Surrogate-model predictions

surrogate r²SCAN+rVV10 predicts that an orthorhombic YSi(010)/orthorhombic Y3Ge5(001) junction has an interface separation energy of 2.05 J m⁻².
surrogate r²SCAN+rVV10 predicts that a tetragonal Pt2Si(100)/cubic YZn(100) junction has an interface separation energy of 3.74 J m⁻².